Estimates from a network trained on simulations (not calculations):

| Compound | Symmetry | Case | Theory | Remark | Result |
|---|---|---|---|---|---|
| CsAgHgS2(10-10) surface | P3m1, #156 | - | ML-r²SCAN+rVV10 | - | E_vac − E_VBM 4.08 eV |
| RaNaO2 | P4/mmm, #123 | neutral oxygen vacancy defect, in the oxygen-rich limit | ML-r2SCAN meta-GGA | - | ΔEf 0.28 eV |
| MgNi3B2 | P6222, #180 | - | ML-r2SCAN meta-GGA | - | intrinsic resistivity at 300 K 34.3 μΩ-cm |
| amorphous Si43Y30Sc27 oxide | - | - | ML-HSE06 hybrid DFT | a learned potential made the glass | predicted band gap Eg including band-tail states 5.64 eV |
| sodium erbium tetrafluoride | P2/c, #13 | - | ML-r²SCAN and r²SCAN+rVV10 | - | electronic dielectric constant 2.19 |
| Ag(001) on LaPO4(001) (monazite structure) | - | - | ML-r²SCAN+rVV10 with HSE06 band edges | - | φBn 3.07 eV |
| strontium metaniobate | Pbcn, #60 | - | ML-r2SCAN meta-GGA | - | direction-averaged coefficient of linear thermal expansion (CLTE) at 300 K 8.1 ppm/K |
| MgFeAlO4 | Imma, #74 | - | ML-HSE06 hybrid DFT | - | electronic dielectric constant 3.62 |
| Si30BC28N | P3, #143 | - | ML-r2SCAN meta-GGA | - | electronic dielectric constant 6.75 |
| Y2O3(110) covered by Fe(110) | - | - | ML-r²SCAN+rVV10 | this method failed a lab check | interfacial cleavage energy 1.54 J m-2 |
| Ca4IrSn | C2/c, #15 | - | ML-r2SCAN meta-GGA | - | plasma energy ħω_p 2.14 eV |
| HfZr2C3(001) surface | Immm, #71 | - | ML-r2SCAN meta-GGA | - | surface formation energy 1.77 J m-2 |